Estimates for ideal, clean interfaces

* silicon nitride (10-10) (P31c) deposited on lead telluride (110) (Fm-3m): ML-predicted r²SCAN+rVV10 work of separation W_sep 1.3 J m⁻²
* Pm-3m Ti3AlC(100) on Pm-3m BaSnO3(100): ML-predicted r²SCAN+rVV10 (remark: this method failed a lab check: work of separation) work of separation W_sep 3.7 J m⁻²
* vanadium nitride (100) (Fm-3m) deposited on platinum ditelluride (0001) (P-3m1): ML-predicted r²SCAN+rVV10 work of separation W_sep 0.8 J m⁻²
* zirconium monotelluride (11-20) (P-6m2) deposited on yttrium phosphide (100) (Fm-3m): ML-predicted r²SCAN+rVV10 work of separation W_sep 1.1 J m⁻²